Estimates, from a fitted model

compound | ML-estimated Debye θ [kelvin]
LuRhC2 385
LiOs4Au 308
SnCo2.8Mg0.2O 345
ScS2Sb 259
NaC6 584
InSi 259
HgCr1.94Sn0.06S4 240
B0.4Fe1.6 491
Sr3GeI2 186
YCuSb2 223
NbSnBi2 182
Hf0.23Mo0.77 367
La3Sb5Rh 232
Ni0.7904W0.1976Ge0.996Al0.016 344
Pb0.7Sn0.55Se0.45Te0.3 159
Co2S8Sb4 218
V0.92Ta0.08 347
LaNi2PSn 327
Ba0.05Mg0.95Pd 292
TlP2 190
CaPt3Si 239
CaDy2Se4 225
Li0.88Ta3O0.23N3.77 415
YPt2Ga2N 289
EuMn2Pd2 217
Fd-3m LiCr0.8Mn1.2O4 518
P-3m1 Au0.1Pd0.9Te2 207
Ti0.9Au2Sn2.1 195
LiRh2Al 426
Hg0.9Al0.1P0.1S0.9 148
Sn0.23Ge0.77 305
P4/mmm Mn2Pd 345